# Properties predicted by machine learning for known or invented materials (not simulated directly)

| Formula | Method | Remark | Predicted band gap energy by the Tauc method [eV] |
|---|---|---|---|
| Si30.5Mg6.7O52.7N10 glass | ML-r²SCAN with HSE06's shift | a learned potential made the glass; this method failed a lab check | 5.92 |